Estimates for ideal, clean interfaces

We ran estimated r2SCAN+rVV10 on MnIr (112) [P4/mmm]/TaB₂ (101̄1) [P6/mmm] and found that its work of separation (WoS) is 3.59 J m-2.

When ScSb (100) [Fm3̄m]/CrB (111) [Cmcm] is calculated with estimated r2SCAN+rVV10, the work of separation (WoS) is 2.08 J m-2.

We ran estimated r2SCAN+rVV10 on Cu (100) [Fm3̄m]/AuSn (101̄0) [P6₃/mmc] and found that its work of separation (WoS) is 2.11 J m-2.

We ran estimated r2SCAN+rVV10 on La (0001) [P6₃/mmc]/NbIr₃ (111) [Pm3̄m] and found that its work of separation (WoS) is 3.68 J m-2.